Task: estimate the ML-r2SCAN result for NbPdSi(001) (Pnma).
Answer: surface energy σ 2.3 J/m^2

Task: estimate the ML-r2SCAN result for the (100) surface of Ti4Fe4Ge7 (I4/mmm).
Answer: surface energy σ 1.6 J/m^2

Q: What does ML-r2SCAN give for the (100) surface of Y3NbN4 (Pm-3m)?
A: The surface energy σ is 1.1 J/m^2.

Q: What does ML-r2SCAN give for CsSi3BP4(10-1) (P1)?
A: The surface energy σ is 0.3 J/m^2.